# Learned estimates of DFT results for known or invented materials

## tetragonal mercury zinc telluride HgZn3Te4(001) surface (I-42m)
an ML model of the study of adsorption in HSE06 (starting from r²SCAN+rVV10's structures) results
energy of sulfur adsorption with the Heyd–Scuseria–Ernzerhof (HSE06) functional: 0.76 eV

## rhombohedral Mg-In-Ga compound MgIn2Ga(01-15) surface (R-3m)
ML-RPBE results
energy of oxygen adsorption with the revised Perdew–Burke–Ernzerhof (RPBE) functional: -0.50 eV